Output of a DFT surrogate for possibly hypothetical materials:

Sr2Nb2TeO10 (space group Pbca, #61) by ML-r²SCAN → B/G ratio 1.97
Y4PdAl12 (space group Im-3m, #229) by ML-r²SCAN → B/G ratio 1.29
CoPtSiO6 (space group P-31c, #163) by ML-r2SCAN+U → B/G ratio 1.82
Ni(BH4)2 (space group P1) by ML-r²SCAN → B/G ratio 1.77
NbGaNi2SnRh (space group C2/m, #12) by ML-r²SCAN → B/G ratio 2.79
ScCr2Si2 (space group I4/mmm, #139) by ML-r²SCAN → B/G ratio 1.76
C14H20Tc2N2Na2O7Se2 (space group C2, #5) by ML-r2SCAN+rVV10 → B/G ratio 2.20
CaMnCoP2 (space group Cm, #8) by ML-r²SCAN → B/G ratio 1.51
C16H20Cl4CdN6O8 (space group P-1, #2) by ML-r2SCAN+rVV10 → B/G ratio 2.58
Sr2NiPd3Ga4 (space group C2, #5) by ML-r²SCAN → B/G ratio 4.21
Si2Se3S (space group I212121, #24) by ML-r²SCAN → B/G ratio 1.66
Mo2VO(AcO3)2 (space group R32, #155) by ML-r2SCAN+U → B/G ratio 2.46
CaRaCr2O8 (space group R-3, #148) by ML-r²SCAN → B/G ratio 2.01
RbSr3Be3(BO3)3F4 (space group R3m, #160) by ML-r²SCAN → B/G ratio 2.35
Cu5ScO4 (space group Pc) by ML-r²SCAN → B/G ratio 4.99
MgCu2Ga3 (space group P4mm, #99) by ML-r²SCAN → B/G ratio 3.55
Sr10FeRe4O20 (space group I4/m) by ML-r2SCAN+U → B/G ratio 1.91
Lu5AsSe4 (space group I4/m, #87) by ML-r²SCAN → B/G ratio 1.92
Na8Ce6Mn2VS17 (space group P3m1, #156) by ML-r²SCAN → B/G ratio 1.83
Nd6MoP6W2 (space group P42/mnm, #136) by ML-r²SCAN → B/G ratio 1.85
MnTiSe4 (space group P2/m, #10) by ML-r2SCAN+rVV10 → B/G ratio 1.79
LaMg2 (space group P6/mmm, #191) by ML-r²SCAN → B/G ratio 1.66
Fe4SiGeMo4 (space group F-43m, #216) by ML-r²SCAN → B/G ratio 2.24
InSCO (space group C2/c) by ML-r²SCAN → B/G ratio 1.82